These calculated values have been blurred a little, so none is exact

Al2O3, Cl_O-V_O pair carrying total charge +1, corundum; approximate HSE06 (remark: At the highest saddle the closed shell isn't the lowest electronic state); migration barrier (within the (0 0 1) plane) 5.04 eV
zinc-blende InP, Sn(In) diffusing via V(In) [-2]; approximate r2SCAN; activation energy for migration (in all three dimensions) 1.84 eV
W, H interstitial, bcc; approximate r2SCAN; migration enthalpy (in all three dimensions) 0.41 eV
Ge, Sn_Ge–V_Ge pair in the -1 charge state, diamond-cubic, unpaired electrons: 1; approximate r2SCAN (remark: At the lowest form or the saddle a carrier is only weakly bound, and spreads over much of the supercell; The program warned of excitonic_instability at the lowest form or on the highest hop, so an electronic state may not be the lowest); migration enthalpy (in all three dimensions) 0.87 eV
C (Fd-3m), Br_i carrying total charge -1, diamond-cubic; approximate r2SCAN (remark: r2SCAN's barrier changed by +0.36 eV from the smaller supercell to the larger, so it may not be converged in the cell's size); migration barrier (in all three dimensions) 6.36 eV
BN (F-43m), migration of interstitial Ta, zinc-blende, charge +2, unpaired electrons: 1; approximate r2SCAN; migration enthalpy (in all three dimensions) 2.49 eV
CdTe (F-43m), Sn in interstitial configuration with charge +2, zinc-blende; approximate r2SCAN; kinetic barrier to long-range diffusion (in all three dimensions) 1.14 eV
wurtzite AlN, P_N with a neighbouring V_N in the +1 charge state; approximate r2SCAN; rate-limiting migration barrier (within the (0 0 1) plane) 4.65 eV